monolayer antimonene in contact with ZrN (100) / ML-r2SCAN+rVV10 / unrelaxed W_sep: 1.41 J/m^2
monolayer BiOBr on Pt(111) / ML-r2SCAN+rVV10 / unrelaxed W_sep: 0.48 J/m^2
monolayer PdSe2 in contact with Os (0001) / ML-r2SCAN+rVV10 / unrelaxed W_sep: 3.63 J/m^2
monolayer BiOBr in contact with AuIn2 (111) / ML-r2SCAN+rVV10 / unrelaxed W_sep: 0.28 J/m^2
monolayer PdSe2 in contact with NbC (100) / ML-r2SCAN+rVV10 / unrelaxed W_sep: 1.24 J/m^2
monolayer GaS in contact with Rh (110) / ML-r2SCAN+rVV10 / unrelaxed W_sep: 1.44 J/m^2
monolayer phosphorene in contact with PdTe2 / ML-r2SCAN+rVV10 / unrelaxed W_sep: 0.33 J/m^2
monolayer WSSe (Se side down) on TaN(110) / ML-r2SCAN+rVV10 / unrelaxed W_sep: 1.15 J/m^2
monolayer SnS in contact with Ti3C2Cl2 / ML-r2SCAN+rVV10 / unrelaxed W_sep: 0.25 J/m^2
monolayer WSi2N4 in contact with PtTe2 / ML-r2SCAN+rVV10 / unrelaxed W_sep: 0.28 J/m^2
monolayer GeSe in contact with ZrSiS / ML-r2SCAN+rVV10 / unrelaxed W_sep: 0.36 J/m^2
monolayer PtTe2 in contact with NiTe2 / ML-r2SCAN+rVV10 / unrelaxed W_sep: 0.40 J/m^2
monolayer PdSe2 in contact with PdTe2 / ML-r2SCAN+rVV10 / unrelaxed W_sep: 0.30 J/m^2
monolayer Bi2Se3 in contact with NbC (100) / ML-r2SCAN+rVV10 / unrelaxed W_sep: 0.66 J/m^2
monolayer α-In2Se3 (octahedral In down) in contact with Mg (0001) / ML-r2SCAN+rVV10 / unrelaxed W_sep: 3.43 J/m^2
monolayer GeS in contact with 1T-TaS2 / ML-r2SCAN+rVV10 / unrelaxed W_sep: 0.33 J/m^2
monolayer MoS2 in contact with Sb (0001) / ML-r2SCAN+rVV10 / unrelaxed W_sep: 0.26 J/m^2
monolayer PtSe2 in contact with Au (111) / ML-r2SCAN+rVV10 / unrelaxed W_sep: 0.80 J/m^2
monolayer GaSe on TiTe2 / ML-r2SCAN+rVV10 / unrelaxed W_sep: 0.25 J/m^2
monolayer MoSSe (S side down) on TaC(100) / ML-r2SCAN+rVV10 / unrelaxed W_sep: 0.82 J/m^2
monolayer PtSe2 in contact with 1T-TaSe2 / ML-r2SCAN+rVV10 / unrelaxed W_sep: 0.29 J/m^2
monolayer SnO in contact with Cu3Au (111) / ML-r2SCAN+rVV10 / unrelaxed W_sep: 1.19 J/m^2
monolayer WSi2N4 in contact with Pb (110) / ML-r2SCAN+rVV10 / unrelaxed W_sep: 0.29 J/m^2